Estimated by a model fitted to DFT

1. AlInP2 (112) [zincblende (110)] covered by Os (10-11): estimated r²SCAN+rVV10 (remark: this method failed a lab check: work of separation) interfacial work of separation 3.39 J/m2
2. Fm-3m Ir2P(110) on P213 FeSi(110): estimated r²SCAN+rVV10 (remark: this method failed a lab check: work of separation) interfacial work of separation 3.53 J/m2
3. K2Pt (111) covered by AlB2 (0001): estimated r²SCAN+rVV10 (remark: this method failed a lab check: work of separation) interfacial work of separation 0.8 J/m2
4. rhombohedral LaAlO3 (01-12) covered by WO3 (001): estimated r²SCAN+rVV10 interfacial work of separation 2.33 J/m2